Machine-learning estimates, not calculations

hexagonal La2O3 (P-3m1), Ga on La's site next to interstitial vanadium (V, which isn't a vacancy) / ML-estimated HSE06 / pairing energy (energy cost of separating the pair) for neutral pair from neutral constituents 1.04 eV
zinc-blende GaAs, Si_{As}–Li_{Ga} complex / estimated HSE06 / pairing energy (energy cost of separating the pair) for Li_{Ga}× + Si_{As}′ + h⁺ -> (Li_{Ga}–Si_{As})× 0.67 eV
alpha-quartz SiO2, Sn_{Si}–Ba_{Si} complex / ML-HSE06 (remark: shallow levels aren't counted) / transition level ε(+/0) measured from the VBM 1.15 eV
wurtzite AlN (P63mc), As on N's site next to Ti on Al's site / ML-estimated HSE06 (remark: shallow levels aren't counted) / transition level ε(3+/2+) measured from the VBM 0.22 eV